Crystal, Symmetry, System, Functional, Remark, Result
AlInCu2TeS3, "P1, no. 1", "V_In, in the growth that favours it most", ML-r2SCAN with HSE06 band edges, further charges may be stable, ΔHf (EF = E_VBM + Eg/2) 2.1 eV
CdSO3(H2O) homobilayer, -, -, ML-r2SCAN+rVV10, this method failed a lab check, reversible work of separation per unit interface area 0.35 J/m^2